Estimates for ideal, clean interfaces

| Formula | Theory | Remark | Work of separation [J/m²] |
|---|---|---|---|
| P63/mmc Dy(0001) on Fd-3m YIr2(111) | ML-estimated r²SCAN+rVV10 | - | 3.66 |
| I41/amd Sn(101) on Pm-3m TmMg(100) | ML-estimated r²SCAN+rVV10 | - | 2.53 |
| HoHg(110) [Pm-3m]/HfSiO4(101) [I4_1/amd] stack | ML-estimated r²SCAN+rVV10 | this method failed a lab check: work of separation | 2.2 |
| V2AlC(0001) [P6_3/mmc]/GeO2(10-10) [P3_121] stack | ML-estimated r²SCAN+rVV10 | this method failed a lab check: work of separation | 4.27 |
| I41/a SrMoO4(101) on I41/amd NbBO4(100) | ML-estimated r²SCAN+rVV10 | - | 0.79 |
| LaBO3(011) [Pnma]/K3P(0001) [P6_3/mmc] stack | ML-estimated r²SCAN+rVV10 | - | 0.97 |
| Mn3Ga(001) [I4/mmm]/YSi(010) [Cmcm] stack | ML-estimated r²SCAN+rVV10 | - | 2.19 |
| ZrRu(110) [Pm-3m]/AlN(10-10) [P6_3mc] stack | ML-estimated r²SCAN+rVV10 | this method failed a lab check: work of separation | 2.59 |
| SrSe(100) [Fm-3m]/CuAlS2(110) [I-42d] stack | ML-estimated r²SCAN+rVV10 | - | 0.51 |
| PdAs2(110) [Pa-3]/TaB2(10-11) [P6/mmm] stack | ML-estimated r²SCAN+rVV10 | - | 1.92 |
| Cu(001) on Co-ended CoSi(111) (FeSi structure) | ML-estimated r²SCAN+rVV10 | this method has passed no lab check, and failed one on pairs that react | 3.03 |
| P63/mmc Ru(10-11) on Fm-3m NiSi2(110) | ML-estimated r²SCAN+rVV10 | - | 4.53 |
| F-43m BeSe(110) on Ibam Ba2ZnSb2(110) | ML-estimated r²SCAN+rVV10 | - | 0.42 |
| TaC(100) [Fm-3m]/Ag2BaSnS4(001) [I222] stack | ML-estimated r²SCAN+rVV10 | this method failed a lab check: work of separation | 0.85 |
| BaCO3(100) [Pnma]/GeF2(101) [P2_12_12_1] stack | ML-estimated r²SCAN+rVV10 | - | 0.59 |
| NaBiO3(0001) [R-3]/CdAs2(100) [I4_122] stack | ML-estimated r²SCAN+rVV10 | - | 0.85 |